Estimates from a network trained on simulations for materials that may not exist.

Formula & Space group & Method & ρ [g cm⁻³] \\
\hline
tetragonal Ti$_{6}$Tl$_{2}$N & P4/mmm, no. 123 & ML-r2SCAN & 7.94 \\